compound, symmetry, functional, surface energy [J/m2]
Y₂Mg₁₈W₅Se₃N₃₀ (010), Pm, ML-r2SCAN, 1.30